Machine-learning estimates, not calculations

| crystal | functional | remark | work of separation [J/m²] |
|---|---|---|---|
| Cmcm LaRh(010) on I4/mcm Co2B(101) | ML-r2SCAN+rVV10 | - | 3.1 |
| I4/mmm Rb₂HgO₂(001) with a P-62m SrAs(10-10) overlayer | ML-r2SCAN+rVV10 | - | 0.4 |
| Cu(111)/Sc-terminated ScB₂(11−21) interface | ML-r2SCAN+rVV10 | this method has passed no lab check, and failed one on pairs that react | 2.4 |
| P-4m2 AlInP₂(100) [zincblende (110)] with a Fm-3m Fe₃Si(110) overlayer | ML-r2SCAN+rVV10 | this method failed a lab check: work of separation | 2.4 |
| Cmcm NaAlF₄(010) with a Pca2₁ ZrO₂(110) overlayer | ML-r2SCAN+rVV10 | - | 1.3 |
| Pm-3m CoAl(110) on Pnma Nb2C(100) | ML-r2SCAN+rVV10 | - | 3.3 |
| R-3m Bi(01-12) with a Cmcm TiSi₂(010) overlayer | ML-r2SCAN+rVV10 | - | 1.7 |
| Fd-3m Si(110) with a Fd-3m HfMo₂(111) overlayer | ML-r2SCAN+rVV10 | this method failed a lab check: work of separation | 4.3 |
| CuPd(110)/SrO(001) interface | ML-r2SCAN+rVV10 | this method failed a lab check: a work of adhesion's change between two substrates | 1.1 |
| I4/mmm Sr2ZnN2(001) on Pnma CuSbS2(001) | ML-r2SCAN+rVV10 | - | 1 |
| Fm-3m CdO(100) with an I4/mmm TiAl₃(001) overlayer | ML-r2SCAN+rVV10 | this method failed a lab check: work of separation | 2.4 |
| Fm-3m NaF(100) on Pmn21 Cu2CdSiS4(110) | ML-r2SCAN+rVV10 | - | 0.3 |
| Im-3m Nb(100) on I4/mcm Zr2Si(001) | ML-r2SCAN+rVV10 | - | 4.7 |
| P-6m2 ZrTe(10-11) on P21212 Pd7Se4(010) | ML-r2SCAN+rVV10 | - | 2.8 |
| P-3m1 Ag₂BaS₂(0001) with a P-3m1 Ta₂C(0001) overlayer | ML-r2SCAN+rVV10 | this method failed a lab check: work of separation | 2.1 |
| P4₂/mnm TiO₂(110) with a Fm-3m CoSi₂(110) overlayer | ML-r2SCAN+rVV10 | this method failed a lab check: work of separation | 1.4 |
| Fm-3m PbTe(111) with a P6/mmm YGa₂(10-11) overlayer | ML-r2SCAN+rVV10 | this method failed a lab check: work of separation | 1 |
| Pnma Ca2Sn(100) on P63mc AlN(10-10) | ML-r2SCAN+rVV10 | - | 1.6 |
| Cmcm Al₂TiO₅(010) with an I4/mmm Pt₂Si(101) overlayer | ML-r2SCAN+rVV10 | this method failed a lab check: work of separation | 0.8 |
| I4/mcm Co₂B(101) with an I4/mcm Hf₂Si(001) overlayer | ML-r2SCAN+rVV10 | - | 4.9 |
| CuPd(110)/Y-terminated YB₂(0001) interface | ML-r2SCAN+rVV10 | this method has passed no lab check, and failed one on pairs that react | 3.6 |
| Pm-3m HoTl(100) with an I4/mmm TiAl₃(001) overlayer | ML-r2SCAN+rVV10 | - | 2.9 |
| P6₃/mmc NiSb(10-10) with a Cmcm YGe₃(001) overlayer | ML-r2SCAN+rVV10 | - | 1.2 |
| Al(001)/TiSi-terminated Ti₅Si₃(10−11) interface | ML-r2SCAN+rVV10 | this method has passed no lab check, and failed one on pairs that react | 2.8 |